Rough figures, taken from calculations and perturbed at random.

Here the pairing energy for neutral defects (> 0 is attractive) for a Be–Ga defect pair (Be(Ga)–Ga(Sb)) in cubic GaSb (remark: Ga_Sb(0) may not be converged) is given by approximate hybrid DFT (HSE06) as 0.28 eV.
In approximate r²SCAN+rVV10, the energy per unit area to separate the interface into unrelaxed slabs associated with monolayer GaSe on Cd(10-10) is 0.18 J m-2.
For the dopant segregation energy referenced to the bulk for the selenium impurity occupying silicon site 1 in plane 1, surrounded by 4 Si, at an amorphous Ti₀.₅₀Si₀.₅₀ contact on silicon (sample 19), the approximate HSE06 with spin–orbit coupling value is -1.53 eV.
For B for Si in plane 1 (site 3, with 2 Ni and 3 Si as neighbours) at a contact of amorphous Ni0.50Si0.50 on Si, sample 4, the dopant segregation energy referenced to the bulk at the approximate HSE06 with spin–orbit coupling level of theory is 0.23 eV.
The approximate DFT (r2SCAN) total energy with the impurity replacing Si in the first atomic layer of Si minus that with it at the main interface site for the GaP/Si(001) heterojunction with In replacing an interfacial Si atom (areal density 1.69 × 10¹⁴ cm⁻²) is 0.02 eV.
Property: (+2/0) transition level above the valence band; system: a Si–Te defect pair (Si(Ga)–Te(P)) in zinc-blende GaP (No. 216); approximate hybrid DFT (HSE06) value: 0.89 eV.
[approximate hybrid DFT (HSE06)] The metastable (+1/0) donor level below the conduction band for a C–Ti defect pair (C(O)–Ti(Hf)) in ordered Hf₀.₅Zr₀.₅O₂ (No. 7, ordered alloy structure) is about 2.17 eV.
With approximate DFT (r2SCAN), the relative energy (Ga site in the 2nd atomic layer of GaAs vs. main interface site) for Mn_Al or Mn_Ga at the Al₀.₅Ga₀.₅As/GaAs(001) interface (areal density 1.56 × 10¹⁴ cm⁻²) is about 0.1 eV.
The predicted E_seg (relative to bulk Si₀.₇₅Ge₀.₂₅) for a substitutional Al impurity (Ge or Si site) at the Si₀.₇₅Ge₀.₂₅-on-Si(001) interface (areal density 1.69 × 10¹⁴ cm⁻²) (remark: the alloy is an ordered stand-in), using approximate DFT (r2SCAN), is 0.08 eV.
The approximate DFT (r2SCAN) value of the E_mig for 3D diffusion for Oᵢ diffusion in zinc-blende CdTe (neutral) is about 1.02 eV.
In the approximate DFT (r2SCAN) description of S in W at 750 K, the segregation free energy at grain boundaries (ΔF_seg) is -3.0 eV.
The approximate hybrid DFT (HSE06) value of the (0/−2) transition level below the conduction band for S on O's site next to Si on Hf's site in monoclinic HfO2 (P21/c) (remark: some electrons of S_O–Si_Hf(-2) may be the host's own; a level of S_O–Si_Hf may be missing) is about -0.2 eV.
When a La–F defect pair (La(Hf)–Fᵢ) in monoclinic HfO₂ (No. 14) (remark: the host may rearrange around La_Hf–F_i(0)) is treated with approximate DFT (r2SCAN), the metastable (0/−1) acceptor level above the valence band is about 1.59 eV.
If approximate hybrid DFT (HSE06) is used for a Cl–O defect pair (Cl(O)–Oᵢ) in monoclinic ZrO₂ (No. 14), the resulting pairing energy for (Cl(O)-Oᵢ)⁻² formed from Cl(O)⁰ + Oᵢ⁻² (> 0 is attractive) is about 0.86 eV.
For substitutional In on Si site 1 (1 Ti and 4 Si neighbors) in layer 1 of the a-Ti₀.₅₀Si₀.₅₀/Si interface (sample 10), we find the approximate r²SCAN (VASP, relaxed, k points: 4, spin orbit: False) dopant segregation energy referenced to the bulk to be about -0.82 eV.
Q: What is the approximate r²SCAN+rVV10 with HSE06 band edges hole injection barrier for L12 VIr₃(110) on orthorhombic Ca₃GeO(001) (remark: this method failed a lab check: a barrier's change between two metals on one substrate)? A: about -0.5 eV.
Modelling substitutional P on Si site 3 (4 Co and 2 Si neighbors) in layer 1 of the a-Co₀.₅₀Si₀.₅₀/Si interface (sample 2) with approximate r²SCAN (VASP, relaxed), one finds that the shift in the Schottky barrier for electrons is about -0.16 eV.
